# Properties predicted by machine learning for real and hypothetical materials (not simulated directly)

Q: What does ML-r²SCAN+rVV10 give for amorphous Hf79Ta13Co8 oxide (remark: a learned potential made the glass)?
A: The Young's modulus is 141 GPa.

Task: estimate the ML-r²SCAN+rVV10 result for Hg2CdZnS4 [I-42m] (remark: without LO-TO splitting).
Answer: ω_max(Γ) 305 cm⁻¹

Q: What does ML-DD-RSH-CAM give for Se-site S in Na2PtSe2O6 [C2/m] (remark: further charges may be stable)?
A: The (+/0) CTL above the VBM is 1.34 eV.

Q: What does ML-r2SCAN give for CuTiNH [P4/mmm]?
A: The incompressibility is 201 GPa.

Q: What does ML-r2SCAN give for crystalline Nb3YN4 in contact with Al2O3, with 7 O/nm² at the interface (remark: a learned potential made the glass; this method failed a lab check)?
A: The effective work function (EWF) is 5.16 eV.

Task: estimate the ML-r²SCAN with HSE06 band edges result for K-site Ca in KHF2 (potassium bifluoride) [I4/mcm] (remark: further charges may be stable).
Answer: (+/0) CTL above the VBM 8.37 eV

Task: estimate the ML-r²SCAN+rVV10 result for Ti–Hf–Ta–O glass (17.3 at.% Ti, 11.4 at.% Hf, 3.9 at.% Ta and 67.3 at.% O) (remark: a learned potential made the glass).
Answer: gravimetric density 6.50 g/cc

Task: estimate the ML-PBEsol result for Ga5Ti2Ge [P-4m2].
Answer: incompressibility 118 GPa

Q: What does ML-r2SCAN give for Co5Al3 [P4/mbm]?
A: The ħω_p is 4.32 eV.

Task: estimate the ML-r2SCAN result for Fe8Co24Ge5Pt35 [I4mm].
Answer: incompressibility 223 GPa

Task: estimate the ML-r2SCAN result for a dilute solid solution of cobalt in Ag (silver).
Answer: solution enthalpy referenced to the pure solute element 1.19 eV

Q: What does an ML model of a dielectric-dependent hybrid with spin–orbit coupling give for the Ba0.5Pb0.5Hf0.75Ti0.25O3/NaSbO3 interface, pseudomorphic on BaHf0.75Ge0.25O3(001) (remark: this method failed a lab check)?
A: The valence band offset (Ba0.5Pb0.5Hf0.75Ti0.25O3 relative to NaSbO3) is 0.88 eV.

Task: estimate the ML-r2SCAN result for Hf–Sr–Zr–O glass (20.7 at.% Hf, 12.8 at.% Sr, 4.1 at.% Zr and 62.4 at.% O) (remark: a learned potential made the glass).
Answer: ε(0) 16.5

Q: What does ML-r²SCAN+U give for TiGeMo2O8 [P21]?
A: The estimated VBM–CBM gap is 1.07 eV.

Q: What does ML-r2SCAN give for Rb2Na2YAgF8 [P-1]?
A: The electron band mass is 0.67 m_e.

Task: estimate the ML-r2SCAN result for a neutral Ga vacancy in Ca2InGa7Ni3Sn3 [I-42d] (Ga-rich).
Answer: E_f 0.82 eV

Task: estimate the ML model of a dielectric-dependent hybrid with spin–orbit coupling result for β-Al1.25In0.25Ga0.5O3/β-Al1.25In0.5Ga0.25O3 on β-Al0.5Ga1.5O3(010) (remark: this method failed a lab check).
Answer: valence band offset (β-Al1.25In0.25Ga0.5O3 relative to β-Al1.25In0.5Ga0.25O3) -0.01 eV

Task: estimate the ML-r2SCAN result for Sn4PtPdZn2 [Amm2].
Answer: ħω_p 5.38 eV

Q: What does ML-r²SCAN+rVV10 give for SiTe2(0001) on top of Co2MnSn(110) (remark: this method failed a lab check)?
A: The interfacial work of separation is 1.70 J/m².

Task: estimate the ML-r²SCAN+rVV10 result for ilmenite-structured ZnTiO3(10−14) covered by Cu(001) (remark: this method failed a lab check).
Answer: interfacial work of separation 1.17 J/m²

Q: What does ML-r²SCAN with HSE06's shift give for SnSbSe glass (atomic ratio Sn:Sb:Se = 36:38:26) (remark: a learned potential made the glass; this method failed a lab check)?
A: The estimated Tauc band gap is 0.27 eV.

Task: estimate the ML-r2SCAN result for AlLu in contact with HfO2 (remark: a learned potential made the glass).
Answer: W_sep (unrelaxed) 3.29 J/m²

Q: What does ML-r2SCAN give for amorphous SiO2/HfO2 with a dipole layer of Pm oxide (remark: a learned potential made the glass; this method failed a lab check; the HfO2 is largely crystalline)?
A: The Vt shift is -0.546 V.

Task: estimate the ML-r²SCAN+rVV10 result for Sn3AsS6 [I-4m2] (remark: without LO-TO splitting).
Answer: ω_max(Γ) 322 cm⁻¹

Task: estimate the ML-r2SCAN result for BeZnGe2N4 [I-4].
Answer: static dielectric constant κ 9.7

Task: estimate the ML-r2SCAN result for DyTa3W3C2N3 [C2/m].
Answer: incompressibility 295 GPa

Q: What does ML-r2SCAN give for BiMn2 [Cmcm]?
A: The ħω_p is 3.02 eV.

Q: What does ML-r²SCAN on a learned potential's paths give for N vacancy diffusion in Z phase (CrNbN) (path: the easiest)?
A: The activation barrier for hopping is 2.93 eV.

Task: estimate the ML-r²SCAN+rVV10 result for Zr–Hf–Si–Al–O glass (15.9 at.% Zr, 9.1 at.% Hf, 5.8 at.% Si, 3 at.% Al and 66.2 at.% O) (remark: a learned potential made the glass).
Answer: gravimetric density 5.87 g/cc

Task: estimate the ML-r2SCAN result for PbLi2TeO6 [Pnn2].
Answer: electron band mass 0.47 m_e

Task: estimate the ML-HSE06 result for amorphous Si79Ta15Sc6 oxide (remark: a learned potential made the glass).
Answer: estimated band gap Eg including band-tail states 5.40 eV

Task: estimate the ML-r2SCAN result for Pd2Cu3Zn [C2/m].
Answer: E_f -0.22 eV per atom